Learned estimates of DFT results for materials that may not exist.

* Co4Ga3Ti(001) surface in P4/mmm, no. 123: ML-DFT-r2SCAN surface energy 2.27 J/m2
* Ga6SnS10(111) surface in C2, no. 5: ML-r2SCAN+rVV10 surface energy 0.51 J/m2
* Zr3Ti8Sn2C11(130) surface in Fmmm, no. 69: ML-DFT-r2SCAN surface energy 1.54 J/m2
* HfSc(041) surface in Cmcm, no. 63: ML-DFT-r2SCAN surface energy 1.64 J/m2